Approximate values: calculated results with some random noise added.

System: Fe3Si (110) on an AlAs (110) substrate (remark: this method failed a lab check: a barrier's change between two metals on one substrate); functional: approximate r2SCAN+rVV10 with HSE06 band edges; hole barrier: about 1.9 eV.
Going by approximate r2SCAN+rVV10 with HSE06 band edges, the hole barrier for monolayer WSSe (Se side down) on HfTe2 (remark: this method failed a lab check: a barrier's change between two contacts, against spectra) should be about 0.18 eV.
The short answer is that the approximate r2SCAN with hybrid band edges hole barrier for the amorphous La0.8Y0.2O1.5/1L-MoS2 insulator-semiconductor interface (remark: a learned potential made the glass; this method failed its lab check) is about -0.5 eV.
For ZrN (100) on an AlInN2 (010) [wurtzite (10-10)] substrate (remark: this method failed a lab check: a barrier's change between two metals on one substrate), approximate r2SCAN+rVV10 with HSE06 band edges gives the hole barrier as about 2.4 eV.
Based on approximate r2SCAN with HSE06 band edges, the hole barrier for a Hf3Ru gate on amorphous ZrO2 (remark: a learned potential made the glass; doubtful) is estimated at 4.11 eV.
Here the hole barrier for Y2C (0001) on a rhombohedral Al2O3 (0001) substrate (remark: this method failed a lab check: a barrier's change between two metals on one substrate) is given by approximate r2SCAN+rVV10 with HSE06 band edges as 5.55 eV.
The approximate r2SCAN+rVV10 with HSE06 band edges data give the hole barrier for Pm-3m ScPt3(111) on R-3m YOF(0001) (remark: this method failed a lab check: a barrier's change between two metals on one substrate) as 4.1 eV.
The hole barrier for an Y3Si5 contact on Si (100), with S segregation (remark: this method failed its lab check), according to approximate r2SCAN with HSE06 band edges, is about 1.5 eV.
The hole barrier for Hf2S (0001) on a ZnSiO3 (010) substrate (remark: this method failed a lab check: a barrier's change between two metals on one substrate), according to approximate r2SCAN+rVV10 with HSE06 band edges, is about 4.71 eV.
Evaluating the hole barrier for amorphous Nb0.8Si0.2O2.06N0.23 on GaN (remark: a learned potential made the glass) with approximate r2SCAN with hybrid band edges gives about 1.4 eV.
Method: approximate r2SCAN with HSE06 band edges; property: hole barrier; structure: a WN contact on 3C-SiC (100) (remark: this method failed its lab check); value: about 2.25 eV.
In this work, the hole barrier for LaS (100) on a SiC (110) [F-43m] substrate (remark: this method failed a lab check: a barrier's change between two metals on one substrate) at the approximate r2SCAN+rVV10 with HSE06 band edges level is 1.51 eV.
Applied to a Sr5Si3 contact on Si (110), with In segregation (remark: this method failed its lab check), approximate r2SCAN with HSE06 band edges gives the hole barrier as 0.8 eV.
Approximate r2SCAN with hybrid band edges | amorphous SiZrO4 on InP (remark: a learned potential made the glass; this method failed its lab check) | hole barrier | about 2.75 eV
For Pnma PtGe(101) on Pm-3m LaAlO3(110) (remark: this method failed a lab check: a barrier's change between two metals on one substrate), approximate r2SCAN+rVV10 with HSE06 band edges gives the hole barrier as 3.5 eV.
Within approximate r2SCAN with HSE06 band edges, the hole barrier for a TaRh3 contact on Si (110) (remark: this method failed its lab check) comes to about 0.17 eV.
System: amorphous Ta0.8Zr0.2O2.4 on SiGe3 (remark: a learned potential made the glass; this method failed its lab check); functional: approximate r2SCAN with hybrid band edges; hole barrier: 3.63 eV.
[approximate r2SCAN with HSE06 band edges] The hole barrier for crystalline W3Ta on amorphous Al2O3 (remark: a learned potential made the glass; doubtful) is 4.31 eV.
